Estimates for ideal, clean interfaces

Compound	Functional	Remark	W_sep [J/m2]
Y₂C (0001)/DyH₂ (110) interface	estimated r2SCAN+rVV10	-	1.34
P63/mmc NbSe2(0001) on P63/mmc Os(0001)	estimated r2SCAN+rVV10	-	1.76
TiN (100)/Cu₃Au (100) interface	estimated r2SCAN+rVV10	-	1.93
LaPb₃ (100)/Lu (0001) interface	estimated r2SCAN+rVV10	-	2.26
NbIr₃ (100)/SrMg₂Sb₂ (0001) interface	estimated r2SCAN+rVV10	this method failed a lab check: work of separation	2.86
TmAu (110)/PdTe (10-11) interface	estimated r2SCAN+rVV10	-	2.23
Ta₂N (0001)/V₃Si (110) interface	estimated r2SCAN+rVV10	-	5.04
NbPd₃ (101)/Ir₄Si₅ (001) interface	estimated r2SCAN+rVV10	-	4.21